Al2Se5 in C2/m; ML-r2SCAN + spin-orbit coupling; valence-band spin splitting Δv 0.00 meV
CaGa2C2 in Pmm2; ML-r2SCAN + spin-orbit coupling; valence-band spin splitting Δv 0.06 meV
Li4AgI5 in #33; ML-r2SCAN + spin-orbit coupling; valence-band spin splitting Δv 0.08 meV
KIn(BF4)2 in #147; ML-r2SCAN + spin-orbit coupling; valence-band spin splitting Δv 0.00 meV
Na3BeAlH8 in #8; ML-r2SCAN + spin-orbit coupling; valence-band spin splitting Δv 0.01 meV
KLiThTe3 in Cmcm; ML-r2SCAN + spin-orbit coupling; valence-band spin splitting Δv 0.00 meV
C10H21NbTe3 in P21; ML-r2SCAN + spin-orbit coupling; valence-band spin splitting Δv 14.00 meV
Y2Mg3Zn2Te4Se4 in #11; ML-r2SCAN + spin-orbit coupling; valence-band spin splitting Δv 0.00 meV
CaAl2Ge2O8 in #165; ML-r2SCAN + spin-orbit coupling; valence-band spin splitting Δv 0.00 meV
Ga7BN8 in R3m; ML-r2SCAN + spin-orbit coupling; valence-band spin splitting Δv 0.01 meV
Ba18Ac7Ga7NiSe38 in #225; ML-r2SCAN + spin-orbit coupling; valence-band spin splitting Δv 0.00 meV
K2MoO4 (potassium molybdate) in #12; ML-r2SCAN + spin-orbit coupling; valence-band spin splitting Δv 0.00 meV
Cs2PdBi2 in #63; ML-r2SCAN + spin-orbit coupling; valence-band spin splitting Δv 0.00 meV
Sr4Sm4Ga3AlO16 in #2; ML-r2SCAN + spin-orbit coupling; valence-band spin splitting Δv 0.00 meV
CsScO2 in #194; ML-r2SCAN + spin-orbit coupling; valence-band spin splitting Δv 0.00 meV
C8H12F6N4O6S2Co in #2; ML-r2SCAN + spin-orbit coupling; valence-band spin splitting Δv 0.00 meV
K3OCl in #221; ML-r2SCAN + spin-orbit coupling; valence-band spin splitting Δv 0.00 meV
BiAuS2 in #6; ML-r2SCAN + spin-orbit coupling; valence-band spin splitting Δv 36.36 meV
Cs2MgBr4 in #62; ML-r2SCAN + spin-orbit coupling; valence-band spin splitting Δv 0.00 meV
SrBePH in #166; ML-r2SCAN + spin-orbit coupling; valence-band spin splitting Δv 0.00 meV
Li2KI3 in #9; ML-r2SCAN + spin-orbit coupling; valence-band spin splitting Δv 0.08 meV
Pb2CdCrO6 in #2; ML-r2SCAN + spin-orbit coupling; valence-band spin splitting Δv 0.00 meV
SrCa2TaInN8 in #2; ML-r2SCAN + spin-orbit coupling; valence-band spin splitting Δv 0.00 meV
C8H10O8V2Co in #14; ML-r2SCAN + spin-orbit coupling; valence-band spin splitting Δv 0.00 meV